| Compound | Symmetry | Theory | Remark | Result |
|---|---|---|---|---|
| rhombohedral CdSnSbAs | #160 | ML-r2SCAN+rVV10 | - | imaginary part of the dielectric constant due to interband transitions at 1 eV 6.5 |
| TmPdIn | P-62m | ML-r²SCAN | - | v_t 1.76 km s⁻¹ |
| tetragonal YVO4 | #88 | ML-HSE | - | volume 11.8 Å3/atom |
| cubic La8Ga2BC2 | #225 | ML-r2SCAN+rVV10 | - | cohesive energy of the solid 5.01 eV atom⁻¹ |
| a-Al0.8Ca0.13Si0.07O1.47 | - | ML-r2SCAN with HSE06's shift | a learned potential made the glass; this method failed a lab check | RI at 633 nm 1.661 |
| triclinic Ca11Si9As16 | #1 | ML-r²SCAN | - | r2SCAN band gap without spin-orbit coupling 1.05 eV |
| triclinic Cu2Ga2O5 | #2 | ML-r²SCAN | - | magnetic polarization J 0.002 T |
| Ca3Sc3Nb4Ga | P63/mmc | ML-r²SCAN | - | reflectance at 633 nm 57.9 % |